melt-quenched amorphous YSiTaTiOx (Y:Si:Ta:Ti = 56:29:8:7) was studied in ML-r2SCAN (remark: a learned potential made the glass), where its predicted Eg including tail states equals 3.69 eV.
Ba6Ho2Zn5Si26 [P-3m1] was studied in ML-r2SCAN, where its E_f equals -0.33 eV/atom.
Within ML-HSE06, Sn on Tl's site in TlBr3 [P-1] (remark: further charges may be stable) is found to have a (1+/0) CTL above the VBM of 1.67 eV.
Within ML-r2SCAN+U, monoclinic InSm2O4 [C2] is found to have a bulk modulus B of 125 GPa.